Properties predicted by machine learning for known or invented materials (not calculations).

Ba8Sr7MoO4(O2)14 [P1, No. 1] by ML-r2SCAN → predicted energy gap 1.82 eV
In0.125Ga0.875P/Zn0.875Cd0.125S0.5Se0.3125Te0.1875 on Ge(110) by ML-HSE06 with spin–orbit coupling (remark: this method failed a lab check) → CBO (Zn0.875Cd0.125S0.5Se0.3125Te0.1875 relative to In0.125Ga0.875P) -0.14 eV